Surrogate-model predictions

At the ML-estimated r²SCAN+rVV10 level, Im-3m Na(100) on R-3m RbTbSe2(0001) (remark: this method failed a lab check: work of separation) shows an interfacial work of separation of 0.24 J/m2. According to ML-estimated r²SCAN+rVV10, the Gd2BiO2(101)/V(110) interface has an interfacial work of separation of 2.66 J/m2. At the ML-estimated r²SCAN+rVV10 level, P6422 TaSi2(0001) on F-43m CuI(111)B (remark: this method failed a lab check: work of separation) shows an interfacial work of separation of 1.42 J/m2. According to ML-estimated r²SCAN+rVV10, the monoclinic MoTe2(001)/Ag2GeS3(110) interface (remark: this method failed a lab check: work of separation) has an interfacial work of separation of 0.28 J/m2. According to ML-estimated r²SCAN+rVV10, the VSi-ended V3Si(001)/CuZn(110) interface (remark: this method has passed no lab check, and failed one on pairs that react) has an interfacial work of separation of 3.57 J/m2. At the ML-estimated r²SCAN+rVV10 level, the C-ended W2C(110)/Be(0001) interface (remark: this method has passed no lab check, and failed one on pairs that react) shows an interfacial work of separation of 2.86 J/m2. According to ML-estimated r²SCAN+rVV10, the PtAl(110)/Bi12SiO20(110) interface (remark: this method failed a lab check: work of separation) has an interfacial work of separation of 2.16 J/m2. At the ML-estimated r²SCAN+rVV10 level, the polar orthorhombic hafnia-type HfO2(210)/K(110) interface (remark: this method failed a lab check: a work of adhesion's change between two substrates) shows an interfacial work of separation of 0.85 J/m2. According to ML-estimated r²SCAN+rVV10, the NdHg(111)/TaSb2(001) interface has an interfacial work of separation of 2.52 J/m2. At the ML-estimated r²SCAN+rVV10 level, the BaZnF4(110)/CaS(100) interface shows an interfacial work of separation of 0.82 J/m2. According to ML-estimated r²SCAN+rVV10, Fm-3m ThSe(100) on Fd-3m Si(100) (remark: this method failed a lab check: work of separation) has an interfacial work of separation of 1.7 J/m2. According to ML-estimated r²SCAN+rVV10, the ZnAl2S4(110)/ferroelectric orthorhombic HfO2(110) interface has an interfacial work of separation of 1.13 J/m2. According to ML-estimated r²SCAN+rVV10, Fd-3m Ti2C(100) on Pm-3m RbCaF3(100) (remark: this method failed a lab check: work of separation) has an interfacial work of separation of 1.37 J/m2. According to ML-estimated r²SCAN+rVV10, the hexagonal La(0001)/MoO3(100) interface (remark: this method failed a lab check: work of separation) has an interfacial work of separation of 5.14 J/m2. At the ML-estimated r²SCAN+rVV10 level, the CuAl2(211)/TaNi3(010) interface shows an interfacial work of separation of 4.4 J/m2. According to ML-estimated r²SCAN+rVV10, P63/mmc Ti(10-10) on C2/c CaGa4O7(100) (remark: this method failed a lab check: work of separation) has an interfacial work of separation of 4.05 J/m2. According to ML-estimated r²SCAN+rVV10, P-31m CaSb2O6(11-20) on Pnma BaI2(001) has an interfacial work of separation of 0.66 J/m2. At the ML-estimated r²SCAN+rVV10 level, the ZrGe2(010)/BaB2Se6(001) interface (remark: this method failed a lab check: work of separation) shows an interfacial work of separation of 1.47 J/m2. According to ML-estimated r²SCAN+rVV10, the RbNdS2(10-14)/ErNiSb(110) interface has an interfacial work of separation of 0.77 J/m2. At the ML-estimated r²SCAN+rVV10 level, I-42d MgGeP2(100) on Pm-3m SrTiO3(100) shows an interfacial work of separation of 0.81 J/m2. According to ML-estimated r²SCAN+rVV10, the K2O(111)/NaF(100) interface has an interfacial work of separation of 0.24 J/m2. According to ML-estimated r²SCAN+rVV10, Cmcm HfGe2(010) on P4/nmm PrOBr(001) (remark: this method failed a lab check: work of separation) has an interfacial work of separation of 0.37 J/m2. According to ML-estimated r²SCAN+rVV10, the Ca2V2O7(001)/SrGeTeO6(0001) interface has an interfacial work of separation of 0.69 J/m2. According to ML-estimated r²SCAN+rVV10, the Ge4As2Te7(0001)/LaGaO3(110) interface has an interfacial work of separation of 0.29 J/m2.